amorphous Hf50Mg29Lu21 oxide by ML-r²SCAN with HSE06's shift (remark: a learned potential made the glass; this method failed a lab check) → estimated Tauc gap 5.5 eV
amorphous B44Fe36Al20 oxide by ML-r²SCAN with HSE06's shift (remark: a learned potential made the glass; this method failed a lab check) → estimated Tauc gap 4.3 eV
amorphous Zr56Ge28Hf16 oxide by ML-r²SCAN with HSE06's shift (remark: a learned potential made the glass; this method failed a lab check) → estimated Tauc gap 5.2 eV
amorphous Ta74Ti26 oxide by ML-r²SCAN with HSE06's shift (remark: a learned potential made the glass; this method failed a lab check) → estimated Tauc gap 4.4 eV